* Ca3Mg6Ge2Si3 (#176): ML-r²SCAN hole effective mass 0.42 m_0
* C18H24N6O6S2 (#2): ML-r2SCAN+rVV10 hole effective mass 9.9 m_0
* Fr2AgNdBr6 (#225): ML-r2SCAN+rVV10 hole effective mass 0.89 m_0
* Ge2H2BF3ICl (#14): ML-r2SCAN+rVV10 hole effective mass 1.48 m_0
* ScOF (#62): ML-r2SCAN+rVV10 hole effective mass 2.00 m_0
* K6Nd4Ge3Te3O24 (#2): ML-r²SCAN hole effective mass 14.1 m_0
* Ca26Pb(O2)27 (#139): ML-r²SCAN hole effective mass 4.1 m_0
* Ga5As3Te3 (#25): ML-r²SCAN hole effective mass 0.46 m_0
* MgNi(BO3)2 (#148): ML-r2SCAN+U hole effective mass 2.95 m_0
* As17H15VO3 (#2): ML-r2SCAN+rVV10 hole effective mass 11.2 m_0
* PtZr7O16 (#1): ML-r²SCAN hole effective mass 5.1 m_0
* CoThCl6 (#163): ML-r2SCAN+U+rVV10 hole effective mass 10.5 m_0
* K3BaZnCrH11 (#163): ML-r²SCAN hole effective mass 11.0 m_0
* Na4Sr3Pu2HfF22 (#14): ML-r²SCAN hole effective mass 48 m_0
* Cs4PbFeO6 (Amm2): ML-r2SCAN+U hole effective mass 9.0 m_0
* Na3Y2PuS6 (#12): ML-r²SCAN hole effective mass 15.8 m_0
* Tl2S (Fd-3m): ML-r2SCAN+rVV10 hole effective mass 0.48 m_0
* LiAlSiAs8 (#142): ML-r²SCAN hole effective mass 1.00 m_0
* Li2Cd2US6 (C2/m): ML-r²SCAN hole effective mass 1.25 m_0
* Fe3HgO3F5 (#63): ML-r2SCAN+U hole effective mass 2.21 m_0
* Ca3Ga2As4 (#15): ML-r²SCAN hole effective mass 0.267 m_0
* YF3 (#71): ML-r²SCAN hole effective mass 3.4 m_0
* BaInNb2N5 (#194): ML-r²SCAN hole effective mass 1.20 m_0
* ScInHfS5 (#160): ML-r2SCAN+rVV10 hole effective mass 1.03 m_0